Pt(110)/single-layer WSi₂N₄ contact / ML-r2SCAN+rVV10 / unrelaxed work of separation: 0.74 J/m²
O₈PbRb₂V₂(110) slab (space group I4/mmm, #139), from the bulk band edges / ML-HSE06 hybrid DFT / ionization potential: 8.21 eV
Cl₁₈GdKNb₆ (space group R3, #146) / ML-r2SCAN+rVV10 / mean electron effective mass: 16.8 electron masses
Ag₄GaZn₄ (space group I4/mmm, #139) / ML-r2SCAN meta-GGA / formation energy: 0.02 eV per atom
Cl₁₂Fe₂GdLi₂Rb (space group I4̄, #82) / ML-HSE06 hybrid DFT / estimated band gap: 3.57 eV
MnN₃₂RbW₇Zn₂₃ (space group Cm, #8) / ML-r2SCANh / estimated band gap: 1.75 eV
Cs6Hg6PbI2Br18 (space group Fm-3) / ML-r2SCAN+rVV10 / hole mass: 1.12 m_e
CaGaLaO₄ (space group Pnma, #62) / ML-HSE06 hybrid DFT / estimated band gap: 5.13 eV